Learned estimates of DFT results for possibly hypothetical materials

We ran ML-r2SCAN on Ti2SiO2 (Pnma) and found that its net spin moment is 0.000 μ_B/atom.